At the ML-r2SCAN level, Ni3CoGa2Ge6 (P-3m1) shows a shear modulus of 49 GPa.
At the ML-r2SCAN level, the (100) surface of YAm7V7O28(NO4) (Fmm2) shows a surface energy of 0.71 J/m².
According to ML-r2SCAN+rVV10, single-layer MoSe2/NiTe2 has a unrelaxed work of separation of 0.30 J/m².
At the ML-LDA level, Ta7Si (P21/m) shows a formation energy of -0.16 eV per atom.